formula & space group & theory & universal anisotropy index A^U \\
\hline
Cu3SiSe2S2 & C2 & ML-DFT (r2SCAN) & 1.00 \\